* monoclinic Ti₅S₈ (titanium sulfide) (space group Pm): ML-r2SCAN+rVV10 C66 47.7 GPa
* TiSe2S (space group P21/m): ML-r2SCAN+rVV10 C66 30.4 GPa
* tetragonal Mn₂Co₂Nb₂InAl (space group P4̄m2): ML-r2SCAN C66 49.9 GPa
* triclinic Ti(BrO₃)₄ (space group P1̄): ML-r2SCAN C66 13.5 GPa
* monoclinic BaTaF₇ (barium tantalum fluoride) (space group P2₁/m): ML-r2SCAN C66 23.1 GPa
* Ti2Rh3N3 (space group Amm2): ML-r2SCAN C66 115.3 GPa
* Y5MgCu4 (space group P4/mmm): ML-r2SCAN C66 34.3 GPa
* monoclinic Zr₄AlF (zirconium aluminum fluoride) (space group C2/c): ML-r2SCAN C66 49.7 GPa
* tetragonal Mg₂GeSiN₄ (space group I4̄): ML-r2SCAN+rVV10 C66 116.6 GPa
* monoclinic Ba₃In₇Ga₄ intermetallic (space group C2/m): ML-r2SCAN C66 25.7 GPa
* orthorhombic Ca₂SmCu₂GaO₇ (space group Ima2): ML-r2SCAN C66 56.5 GPa
* orthorhombic Mg₃Ga₃AgPt intermetallic (space group Pca2₁): ML-r2SCAN C66 31.8 GPa